# ML estimates for known or invented materials (not simulated directly)

ML-r²SCAN run on Ru3P4 (P-1), neutral P vacancy, P-rich finished: formation enthalpy = 3.13 eV
ML-r²SCAN run on largely disordered TaLa–a-Al2O3 interface, with 4.5 interfacial O atoms per nm² (remark: a learned potential made the glass) finished: unrelaxed work of adhesion = 3.13 J m-2
ML-r²SCAN+rVV10 run on PbZnBr6 (R-3) finished: m_h = 2.24 mₑ
ML-r²SCAN run on Cd2Cu6HgGe3Se3S9 (P-1), 300 K finished: lattice thermal conductivity κ_pure of isotopically pure material = 1.17 W/m·K
ML-PBEsol run on Nb6RhAu (Pm-3), (210) surface finished: specific surface energy = 2.66 J m-2
an ML model of a dielectric-dependent hybrid + SOC run on β-Al1.25In0.25Ga0.5O3/β-Al1.5In0.25Ga0.25O3 interface, pseudomorphic on β-Al0.25Ga1.75O3(−201) (remark: this method failed a lab check) finished: VBM of β-Al1.25In0.25Ga0.5O3 relative to β-Al1.5In0.25Ga0.25O3 = 0.07 eV
ML-HSE06 run on a-Si15As14Te57Se14 (remark: a learned potential made the glass) finished: predicted bandgap without tail states = 1.60 eV
ML-r²SCAN run on (100) Pt3Ge5 surface (P21) finished: specific surface energy = 0.97 J m-2
ML-r²SCAN+rVV10 with HSE06 band edges run on Re(0001) on CaF2(111) (fluorite structure) finished: Schottky barrier Φ_n = 3.70 eV
ML-r²SCAN run on CrP2/GaSb(110) interface finished: interface energy = 1.22 J m-2
ML-HSE06 + SOC run on InP/Al0.875Ga0.125As0.8125Sb0.1875 interface, pseudomorphic on InAs0.5625P0.4375(001) (remark: this method failed a lab check) finished: VBM of InP relative to Al0.875Ga0.125As0.8125Sb0.1875 = -0.30 eV
ML-r²SCAN+rVV10 with HSE06 band edges run on hexagonal CdSe(10-10) on a cubic GaP(100) substrate finished: VBM of CdSe relative to GaP = -0.39 eV
an ML model of a dielectric-dependent hybrid + SOC run on PbSnxTi1−xO3 (x = 0.5)/NaNbO3 interface, pseudomorphic on PbZrS3(001) (remark: this method failed a lab check) finished: VBM of PbSn0.5Ti0.5O3 relative to NaNbO3 = 0.66 eV
ML-r²SCAN run on Sr2Y3Mg3Ga10Ir2 (R-3m) finished: enthalpy of formation = -0.57 eV atom⁻¹
ML-r²SCAN run on amorphous Si58H23C19 at 1.978 g/cm³ (remark: a learned potential made the glass) finished: dielectric constant κ (static) = 11.5
ML-r²SCAN run on magnesium in ruthenium at 450 K finished: free energy of solute segregation to grain boundaries = -0.60 eV